Surrogate-model predictions

Compound & Space group & Case & Method & Remark & Transition level above valence band (+7/+5) [eV] \\
\hline
monoclinic HfO2 & P21/c & Te on O's site next to interstitial H & estimated HSE & shallow levels aren't counted & 0.68 \\